Machine-learning estimates, not calculations

* Fm-3m ZrB12(100) on Pnnm RuAs2(010): surrogate r²SCAN+rVV10 (remark: this method failed a lab check: work of separation) W_sep 2.38 J/m2
* GaS(0001) grown on Cu2ZnSiS4(010): surrogate r²SCAN+rVV10 W_sep 0.31 J/m2
* Fm-3m PtSn2(111) on Pm-3m Fe4N(110): surrogate r²SCAN+rVV10 W_sep 2.3 J/m2
* LaH2(110) grown on ZnGa2O4(110): surrogate r²SCAN+rVV10 (remark: this method failed a lab check: work of separation) W_sep 2.91 J/m2
* CaTi2O4(010) grown on Mg2Si(111): surrogate r²SCAN+rVV10 (remark: this method failed a lab check: work of separation) W_sep 1.25 J/m2
* R-3m GeSb2Te4(0001) on I4/mmm Tb2O2Te(101): surrogate r²SCAN+rVV10 W_sep 0.42 J/m2
* I4/mcm Pt3Ge(112) on P4/mcc NbTe4(110): surrogate r²SCAN+rVV10 W_sep 1.5 J/m2
* ScPt3(111) grown on VNi3(112): surrogate r²SCAN+rVV10 W_sep 4.35 J/m2
* I41md TaP(001) on P63mc CdSe(11-20): surrogate r²SCAN+rVV10 (remark: this method failed a lab check: work of separation) W_sep 2.38 J/m2
* Pb(001) on cubic perovskite-structured KTaO3(110): surrogate r²SCAN+rVV10 (remark: this method failed a lab check: a work of adhesion's change between two substrates) W_sep 0.43 J/m2
* YSe(100) grown on hexagonal BN(0001): surrogate r²SCAN+rVV10 (remark: this method failed a lab check: work of separation) W_sep 0.35 J/m2
* Sr3As4(110) grown on Na3AgO2(110): surrogate r²SCAN+rVV10 W_sep 1.13 J/m2
* cubic GeTe(100) grown on PbZrO3(001): surrogate r²SCAN+rVV10 W_sep 0.78 J/m2
* MgB2(10-11) grown on TaB(111): surrogate r²SCAN+rVV10 W_sep 4 J/m2
* Cu(110) grown on WSi2(001): surrogate r²SCAN+rVV10 W_sep 3.28 J/m2
* Fm-3m Au(100) on C2/m Ni3Sn4(001): surrogate r²SCAN+rVV10 W_sep 2.3 J/m2
* cubic TaN(100) grown on Zr2InN(0001): surrogate r²SCAN+rVV10 W_sep 3.09 J/m2
* Nb4N5(001) grown on Ba2ZnSb2(010): surrogate r²SCAN+rVV10 (remark: this method failed a lab check: work of separation) W_sep 1.24 J/m2
* InAs(111)A grown on NiTiO3(0001): surrogate r²SCAN+rVV10 W_sep 1.23 J/m2
* Fm-3m ThN(100) on Fm-3m HfN(100): surrogate r²SCAN+rVV10 W_sep 1.49 J/m2
* TiGa3(001) grown on ScPt(110): surrogate r²SCAN+rVV10 W_sep 2.68 J/m2
* Pm-3m LuPd(100) on Fm-3m Ac(111): surrogate r²SCAN+rVV10 W_sep 2.64 J/m2
* Ag3Sn(100) grown on Ti3Ge(110): surrogate r²SCAN+rVV10 W_sep 2.23 J/m2
* P4/mmm MnPt(110) on Fd-3m YPt2(110): surrogate r²SCAN+rVV10 W_sep 3.3 J/m2
* Fe(110) grown on BeTe(100): surrogate r²SCAN+rVV10 (remark: this method failed a lab check: work of separation) W_sep 1.71 J/m2
* Ta2N(10-10) grown on PbS(110): surrogate r²SCAN+rVV10 (remark: this method failed a lab check: work of separation) W_sep 2.17 J/m2
* In(101) on rock salt-structured CaO(110): surrogate r²SCAN+rVV10 (remark: this method failed a lab check: a work of adhesion's change between two substrates) W_sep 1.21 J/m2
* Zr(0001) on rock salt-structured VC(110): surrogate r²SCAN+rVV10 (remark: this method has passed no lab check, and failed one on pairs that react) W_sep 5.7 J/m2
* PdAs2(111) grown on Sb2Te(0001): surrogate r²SCAN+rVV10 W_sep 1.04 J/m2
* CuInO2(11-20) grown on cubic GaN(110): surrogate r²SCAN+rVV10 W_sep 1.4 J/m2
* Pnma Ca2Ge(001) on C2/m Ga4GeO8(001): surrogate r²SCAN+rVV10 W_sep 1.69 J/m2
* Ce(001) on SiO2(101) (α-cristobalite type): surrogate r²SCAN+rVV10 (remark: this method failed a lab check: a work of adhesion's change between two substrates) W_sep 0.4 J/m2